Values estimated by a neural network for known or invented materials (not simulated directly).

We ran ML-r2SCAN meta-GGA on Ni2BiSi2 (P4/nmm) and found that its L* is 80.

When SnMg4Sr5 (P4/mmm) is calculated with ML-r2SCAN meta-GGA, the L* is 81.